Surrogate-model predictions for known or invented materials (not first-principles results).

Sr₃SiO in Imma, Srᵢ migration, ion charge: 2, path: the easiest | ML-r2SCAN on a learned potential's paths | migration barrier 0.1 eV
PdTeICl in P1̄ | ML-hybrid DFT (HSE06) | estimated band gap 1.0 eV
BaAg₂Ni₃ in R3m | ML-DFT (r2SCAN) | phonon-limited resistivity at 300 K 25 μΩ cm
amorphous Nb40Ta29Hf22Ge9 oxide | ML-r2SCAN+rVV10 (remark: a learned potential made the glass) | density 6.1 g/cm³
InBSe₂ in C2/c, (001) facet | ML-r2SCAN+rVV10 | ionization energy 5.0 eV
AgTaO₃/SrSnO₃ grown on CaTiO₃(001) | an ML model of a dielectric-dependent hybrid+SOC (remark: this method failed a lab check) | hole barrier from the first layer into the second 1.5 eV
FeNiAs₂PdN₂ in Cm | ML-DFT (r2SCAN) | estimated band gap 0.0 eV
Li2Ba6Sn16O39 in C2/m | ML-r2SCANh (remark: without LO-TO splitting) | highest zone-center phonon frequency 730 cm-1
HfO₂(111) [P2₁/c] on a Xe(110) [Fm3̄m] substrate | ML-r2SCAN+rVV10 (remark: this method failed a lab check) | work of separation 0.2 J/m²
film of HfB₂ on Si(001), with segregated Li | ML-DFT (r2SCAN) | interface energy 1.9 J/m²
Cr₃Ga₄Si in P1̄, (101̄) facet | ML-RPBE | adsorption energy of N by RPBE -0.3 eV
Na₆NiB₄O₁₀ in P1̄ | ML-r2SCAN+U | shear modulus 27 GPa
amorphous Y84La10Sc6 oxide | ML-r2SCAN+rVV10 (remark: a learned potential made the glass) | formation energy -3.8 eV/atom
Gd₃Bi₈B₂Rh₃O₂₄ in Fmm2 | ML-DFT (r2SCAN) | mean electron effective mass 0.6 m_e
Li₃AgAu₂Ga₆O₁₂ in P3̄1m, C-on-Ga substitution (C_Ga) | an ML model of the study of a defect (r2SCAN, against HSE06's band edges) (remark: further charges may be stable) | defect's formation energy in mid-gap, under the growth that favours it 3.7 eV
dimagnesium silicate in Imma, Rh-on-Si substitution (Rh_Si), in the growth environment that most promotes this defect | ML-r2SCAN with HSE06 band edges (remark: further charges may be stable) | formation energy with Fermi level in mid gap 1.4 eV